Estimates, from a fitted model

For each compound: ML-estimated bandgap [eV]; ML-estimated formation enthalpy [eV per atom]; ML-estimated hardness [GPa]
Zn₀.₉₉Cu₀.₀₁O 3.2, -1.80, 4.65
Bi₀.₉₈Na₀.₀₂FeO₃ 2.2, -1.49, 5.0
BaLa1.6Gd0.4Se4 2.1, -2.27, 2.27
Y₁.₇Sm₀.₃O₃ 5.5, -3.92, 8.3
Sr₃Gd₃(Zn₃O₇)₂ 3.9, -2.71, 6.3
Tl₁.₉Y₀.₁TeS₃ 1.6, -0.30, 0.74
Cs1.4Rb0.6O 1.9, -1.22, 1.00
Sr3Al6In2Te15 1.6, -0.91, 2.07